These calculated values have been blurred a little, so none is exact

formula & symmetry & system & theory & remark & result \\
\hline
hexagonal La$_{2}$O$_{3}$ & - & complex formed by Al at the La position and the O vacancy & approximate HSE & - & trap level E$_{t}$ − E$_{v}$ (0/-1) 4.93 eV \\
wurtzite AlN & P63mc & Ti on Al's site next to Zn on Al's site & approximate HSE & - & pair binding energy ((Ti$_\text{Al}$-Zn$_\text{Al}$)[0] formed from Ti$_\text{Al}$[+1] + Zn$_\text{Al}$[-1], positive means attraction) 0.55 eV \\
ferroelectric orthorhombic HfO$_{2}$ & - & complex formed by Al at the Hf position and Zr at the Hf position & approximate HSE & the host may rearrange around Al_Hf–Zr_Hf(+2); the host may rearrange around Al_Hf(+1) & pair binding energy ((Al$_\text{Hf}$-Zr$_\text{Hf}$)[+2] formed from Al$_\text{Hf}$[+1] + Zr$_\text{Hf}$[0] + h⁺, positive means attraction) -0.19 eV \\
rutile GeO$_{2}$ & - & diffusion of O-site Cl via O vacancies, 1+ charge state & approximate r²SCAN & - & migration barrier for 3D percolation 4.79 eV \\
ordered Hf$_{0.5}$Zr$_{0.5}$O$_{2}$ & Pc, no. 7 & complex formed by Al at the Hf position and the O vacancy, compositionally ordered alloy & approximate HSE & - & pair binding energy ((Al$_\text{Hf}$-V$_\text{O}$)[-3] formed from Al$_\text{Hf}$[-1] + V$_\text{O}$[-2], positive means attraction) 0.03 eV \\
monoclinic ZrO2 & P21/c & Al on Zr's site next to Cl on O's site & approximate HSE & - & pair binding energy ((Al$_\text{Zr}$-Cl$_\text{O}$)[-1] formed from Al$_\text{Zr}$[-1] + Cl$_\text{O}$[0], positive means attraction) 1.26 eV \\
3C-SiC & F-43m & O on C's site next to a vacancy of C & approximate HSE & - & pair binding energy (neutral defects, positive means attraction) 2.28 eV \\
corundum Al$_{2}$O$_{3}$ & - & interstitial C (C$_\text{i}$) diffusion, 4+ charge state & approximate r²SCAN & r2SCAN's barrier changed by +0.65 eV from the smaller supercell to the larger, so it may not be converged in the cell's size & migration barrier for 3D percolation 4.15 eV \\
α-quartz SiO$_{2}$ & P3$_{2}$21, no. 154 & complex formed by Al at the Si position and the F interstitial & approximate HSE & Al_Si–F_i(0) can rearrange into a lower defect; Al_Si–F_i can rearrange into a lower defect & trap level E$_{t}$ − E$_{v}$ (+1/0) 0.38 eV \\
diamond-cubic C & - & interstitial Mg (Mg$_\text{i}$) diffusion, 2+ charge state & approximate r²SCAN & - & migration barrier for 3D percolation 2.32 eV \\
fcc Ag & - & interstitial N (N$_\text{i}$) diffusion & approximate r²SCAN & - & migration barrier for 3D percolation 0.82 eV \\
beta-Ga$_{2}$O$_{3}$ & - & complex formed by Si at the Ga position and Sn at the Ga position & approximate HSE & at or just beyond a band edge in HSE06 & trap level E$_{t}$ − E$_{v}$ (+2/0) 4.29 eV \\
wurtzite GaN & P6$_{3}$mc, no. 186 & complex formed by As at the N position and Ca at the Ga position & approximate HSE & As_N–Ca_Ga can rearrange into a lower defect & pair binding energy ((As$_\text{N}$-Ca$_\text{Ga}$)[+2] formed from As$_\text{N}$[+1] + Ca$_\text{Ga}$[+1], positive means attraction) 1.26 eV \\
c-Si & - & complex formed by a substitutional Bi impurity and a substitutional Se impurity & approximate HSE & - & trap level E$_{t}$ − E$_{v}$ (+1/0) 1.11 eV \\
zinc-blende SiGe & F-43m & B on Ge's site next to a vacancy of Si, an ordered alloy & approximate HSE & - & pair binding energy (neutral defects, positive means attraction) 0.19 eV \\
diamond-cubic Ge & - & interstitial Li (Li$_\text{i}$) diffusion, 1+ charge state & approximate r²SCAN & - & migration barrier for 3D percolation 0.49 eV \\